Neural-network predictions for possibly hypothetical materials

| compound | theory | remark | formation energy [eV/atom] |
|---|---|---|---|
| non-crystalline Y0.86Al0.14O1.5 | ML-r2SCAN+rVV10 | a learned potential made the glass | -3.7 |
| non-crystalline Ba17Ge48Se35 | ML-r2SCAN+rVV10 | a learned potential made the glass | -0.5 |
| non-crystalline Si0.92N0.08 (2.433 g/cc) | ML-r2SCAN+rVV10 | a learned potential made the glass | 0.1 |
| amorphous Zr62Mo38 oxide | ML-r2SCAN+rVV10 | a learned potential made the glass | -3.1 |
| non-crystalline In8Te92 | ML-r2SCAN+rVV10 | a learned potential made the glass | 0.0 |
| non-crystalline Zn0.89Sn0.11O1.11 | ML-r2SCAN+rVV10 | a learned potential made the glass | -1.6 |
| non-crystalline Sr0.87Mg0.13O | ML-r2SCAN+rVV10 | a learned potential made the glass | -2.9 |
| a-B26Co68Nb6 | ML-r²SCAN | a learned potential made the glass | 0.0 |
| non-crystalline Zr0.47B0.27Li0.26O1.475 | ML-r2SCAN+rVV10 | a learned potential made the glass | -3.1 |
| non-crystalline Mg0.63B0.26Sr0.11O1.13 | ML-r2SCAN+rVV10 | a learned potential made the glass | -2.9 |
| non-crystalline Ga7Ge40Se53 | ML-r2SCAN+rVV10 | a learned potential made the glass | -0.2 |
| amorphous C58H42 at 2.139 g/cm³ | ML-r2SCAN+rVV10 | a learned potential made the glass | 0.2 |
| amorphous Sb34As18Se48 | ML-r2SCAN+rVV10 | a learned potential made the glass | -0.1 |
| non-crystalline S4Sb2Te94 | ML-r2SCAN+rVV10 | a learned potential made the glass | 0.1 |
| amorphous Sb71Ge7Al22 | ML-r2SCAN+rVV10 | a learned potential made the glass | 0.0 |
| a-B25Fe69Ta6 | ML-r²SCAN | a learned potential made the glass | 0.0 |